Predictions of a model fitted to DFT for materials that may not exist (not calculations).

At the ML-r2SCAN+rVV10 level, Cs3TeS2 (P-62m) shows a hole mass (along c) of 0.96 m_e.

According to ML-r²SCAN, BaAlSiH (P3m1) has a hole mass (along c) of 1.28 m_e.

According to ML-r2SCAN+rVV10, CdFe4H12N12O2 (Cc) has a hole mass (along c) of 7.1 m_e.

According to ML-r2SCAN+U, Ba₂HfPtO₆ (I4/mmm) has a hole mass (along c) of 2.13 m_e.

At the ML-r2SCAN+rVV10 level, Sn₃F₄ (Pbcn) shows a hole mass (along c) of 1.13 m_e.

At the ML-r2SCAN+rVV10 level, C4H4O6Zr (P212121) shows a hole mass (along c) of 5.9 m_e.

According to ML-r2SCAN+rVV10, Cs₃Sr₂Pu₃Mg₃S₁₃ (P-31m) has a hole mass (along c) of 10.0 m_e.

According to ML-r2SCAN+rVV10, HgAgSeI (R-3m) has a hole mass (along c) of 5.0 m_e.

According to ML-r²SCAN, Na₈FeO₆ (C222) has a hole mass (along c) of 12.3 m_e.

At the ML-r²SCAN level, Sm₄GaBiS₉ (Aea2) shows a hole mass (along c) of 4.2 m_e.

At the ML-r²SCAN level, Ba₃Hf₃CrGe₃N₁₂ (Pmmn) shows a hole mass (along c) of 3.0 m_e.

According to ML-r²SCAN, SrH2 (Pnma) has a hole mass (along c) of 1.99 m_e.

At the ML-r²SCAN level, ordered Cd₀.₅Mg₀.₅S (Pna2₁) shows a hole mass (along c) of 2.12 m_e.

According to ML-r²SCAN, NaNdF₄ (P3) has a hole mass (along c) of 8.3 m_e.

According to ML-r2SCAN+rVV10, Rb₄Hg₃Cl₁₀ (I4/mmm) has a hole mass (along c) of 5.3 m_e.

According to ML-r2SCAN+rVV10, CsTl₂TaSe₄ (I-42m) has a hole mass (along c) of 1.64 m_e.